| Compound | Method | Remark | Effective work function [eV] |
|---|---|---|---|
| Ta3Zr on amorphous Al2O3 | ML-DFT-r2SCAN | a learned potential made the glass; this method failed a lab check | 3.73 |
| Pt<sub>3</sub>La/amorphous SiO<sub>2</sub> | ML-DFT-r2SCAN | a learned potential made the glass; this method failed a lab check | 3.74 |